These calculated values have been blurred a little, so none is exact.

In approximate r2SCAN, the interfacial segregation energy relative to bulk Si0.75Ge0.25 associated with In in place of Ge or Si at the interface of Si0.75Ge0.25 on Si(001) (0.84×10¹⁴ per cm²) (remark: the alloy is an ordered stand-in) is about 0.06 eV.
Entry for a film of Pnma NdScO3(101) on P-421m BaTe3(001) (remark: 4f levels left out): approximate r2SCAN+rVV10 with HSE06 band edges conduction band offset ΔEc (positive if lower in the substrate) = about 3.51 eV.
The short answer is that the approximate r2SCAN acceptor ionization energy (−/0) for the Ga_Si–Ga_Si center in α-quartz silica is 0.73 eV.
For a system consisting of Te in place of As at the interface of In0.5Al0.5As on In0.5Ga0.5As(001) (1.44×10¹⁴ per cm²), the approximate HSE06 E(As site, In0.5Ga0.5As atomic layer 3) − E(main interface site) is about 0.0 eV.
Applied to Li migration by the interstitial mechanism in InGaZnO4 (P2/m, ordered crystalline, charge +1), approximate r2SCAN gives the ΔEm ([0 1 0] direction) as about 0.1 eV.
In the case of the Zn_Ga–V_Ga center in β-gallium oxide (C2/m) (remark: Zn_Ga–v_Ga(-3) may not be converged; Zn_Ga–v_Ga can rearrange into a lower defect), the metastable trap level Et − Ev (3−/2−) from approximate r2SCAN is 1.81 eV.
